# Learned estimates of DFT results (not first-principles results)

We ran ML-r²SCAN on ZnRh₈ [I4/mmm, #139] and found that its formation energy is -0.03 eV/atom.